Estimates for ideal, clean interfaces

Formula & Functional & Remark & Result \\
\hline
P63/mmc Os(10-11) on Fm-3m HoTe(100) & surrogate r2SCAN+rVV10 & - & work per unit area to separate the interface into two free surfaces 2.7 J/m² \\
β-Mo$_2$N(100) deposited on tetragonal ZrH$_2$(101) & surrogate r2SCAN+rVV10 & - & work per unit area to separate the interface into two free surfaces 3.04 J/m² \\
tetragonal Ba$_2$CaWO$_6$(001) deposited on monoclinic Ga$_2$O$_3$(100) & surrogate r2SCAN+rVV10 & - & work per unit area to separate the interface into two free surfaces 1.48 J/m² \\
hexagonal TiSe(10$\bar{1}$0) deposited on hexagonal AlB$_2$(10$\bar{1}$1) & surrogate r2SCAN+rVV10 & - & work per unit area to separate the interface into two free surfaces 1.24 J/m² \\
TiSi$_2$(010) (Cmcm) deposited on cubic LaRh$_2$(110) & surrogate r2SCAN+rVV10 & - & work per unit area to separate the interface into two free surfaces 4.09 J/m² \\
P42/mnm MgF2(110) on F-43m AlP(110) & surrogate r2SCAN+rVV10 & - & work per unit area to separate the interface into two free surfaces 1.14 J/m² \\
Pt(111) on PtCoO2(11−20) (delafossite structure) & surrogate r2SCAN+rVV10 & this method has passed no lab check, and failed one on pairs that react & reversible work per unit area to separate the interface into two free surfaces 2.46 J/m² \\
tetragonal Sn(110) deposited on orthorhombic LaYO$_3$(001) & surrogate r2SCAN+rVV10 & this method failed a lab check: work of separation & work per unit area to separate the interface into two free surfaces 1.03 J/m² \\
P21/c MoO2(10-1) on Pm-3m ScRh3(111) & surrogate r2SCAN+rVV10 & - & work per unit area to separate the interface into two free surfaces 2.88 J/m² \\
TiN(001) on OsB2(110) (ruthenium diboride structure) & surrogate r2SCAN+rVV10 & this method has passed no lab check, and failed one on pairs that react & reversible work per unit area to separate the interface into two free surfaces 2.07 J/m² \\
Ima2 Ca2Ga2O5(010) on Cmc21 Si2N2O(110) & surrogate r2SCAN+rVV10 & - & work per unit area to separate the interface into two free surfaces 2.29 J/m² \\
trigonal NiTe$_2$(0001) deposited on monoclinic ZnWO$_4$(110) & surrogate r2SCAN+rVV10 & this method failed a lab check: work of separation & work per unit area to separate the interface into two free surfaces 0.42 J/m² \\
hexagonal Ti$_2$InN(10$\bar{1}$0) deposited on cubic TiW(110) [bcc (110)] & surrogate r2SCAN+rVV10 & - & work per unit area to separate the interface into two free surfaces 2.16 J/m² \\
tetragonal Ni$_2$B(110) deposited on trigonal CaMg$_2$Bi$_2$(0001) & surrogate r2SCAN+rVV10 & this method failed a lab check: work of separation & work per unit area to separate the interface into two free surfaces 2.59 J/m² \\
AgMg(110) on YSi(010) (CrB structure) & surrogate r2SCAN+rVV10 & this method has passed no lab check, and failed one on pairs that react & reversible work per unit area to separate the interface into two free surfaces 1.54 J/m² \\
rhombohedral LiPb(01$\bar{1}$2) deposited on hexagonal NbN(10$\bar{1}$2) & surrogate r2SCAN+rVV10 & - & work per unit area to separate the interface into two free surfaces 2.15 J/m² \\
L21 Co$_2$MnGe(110) deposited on tetragonal Sr$_2$TiO$_4$(001) & surrogate r2SCAN+rVV10 & this method failed a lab check: work of separation & work per unit area to separate the interface into two free surfaces 1.3 J/m² \\
Pm-3m MgPd(100) on Im-3m Nb(111) & surrogate r2SCAN+rVV10 & - & work per unit area to separate the interface into two free surfaces 3.88 J/m² \\
Pm-3m YAg(110) on Ima2 Ca2Al2O5(010) & surrogate r2SCAN+rVV10 & this method failed a lab check: work of separation & work per unit area to separate the interface into two free surfaces 2.12 J/m² \\
D8m V$_5$Si$_3$(110) deposited on orthorhombic Nb$_2$B$_3$(010) & surrogate r2SCAN+rVV10 & - & work per unit area to separate the interface into two free surfaces 5.16 J/m² \\
cubic Co$_2$MnSi(110) deposited on monoclinic Pt$_6$Si$_5$(001) & surrogate r2SCAN+rVV10 & - & work per unit area to separate the interface into two free surfaces 3.46 J/m² \\
rhombohedral MgAl$_2$Se$_4$(0001) deposited on rhombohedral Ba$_3$Nb$_2$O$_8$(0001) & surrogate r2SCAN+rVV10 & - & work per unit area to separate the interface into two free surfaces 0.22 J/m² \\
hexagonal Hf$_3$Al$_3$C$_5$(0001) deposited on cubic GaAs(100) & surrogate r2SCAN+rVV10 & this method failed a lab check: work of separation & work per unit area to separate the interface into two free surfaces 2.22 J/m² \\
fluorite-type DyH$_2$(111) deposited on rhombohedral LaCuO$_2$(01$\bar{1}$2) & surrogate r2SCAN+rVV10 & this method failed a lab check: work of separation & work per unit area to separate the interface into two free surfaces 1.37 J/m² \\
cubic TbHg(100) deposited on rhombohedral Y$_2$C(0001) & surrogate r2SCAN+rVV10 & - & work per unit area to separate the interface into two free surfaces 2.13 J/m² \\
rhombohedral HgIn(01$\bar{1}$2) deposited on B2 ErMg(110) & surrogate r2SCAN+rVV10 & - & work per unit area to separate the interface into two free surfaces 2.15 J/m² \\
hexagonal TaS$_2$(0001) deposited on rhombohedral RbTmO$_2$(0001) & surrogate r2SCAN+rVV10 & this method failed a lab check: work of separation & work per unit area to separate the interface into two free surfaces 0.63 J/m² \\
tetragonal BaWO$_4$(001) deposited on rhombohedral Ba$_2$NF(10$\bar{1}$4) & surrogate r2SCAN+rVV10 & - & work per unit area to separate the interface into two free surfaces 0.73 J/m² \\
tetragonal NbAs(001) deposited on β-W(100) & surrogate r2SCAN+rVV10 & - & work per unit area to separate the interface into two free surfaces 5.89 J/m² \\
Na(110)/corundum-structured In$_2$O$_3$(0001) & surrogate r2SCAN+rVV10 & this method failed a lab check: a work of adhesion's change between two substrates & reversible work per unit area to separate the interface into two free surfaces 1.67 J/m² \\
L12 Ni$_3$Si(100) deposited on tetragonal YSi$_2$(001) & surrogate r2SCAN+rVV10 & - & work per unit area to separate the interface into two free surfaces 4.42 J/m² \\
fcc Pt(110) deposited on CaCu5-type ThIr$_5$(10$\bar{1}$0) & surrogate r2SCAN+rVV10 & - & work per unit area to separate the interface into two free surfaces 4.6 J/m² \\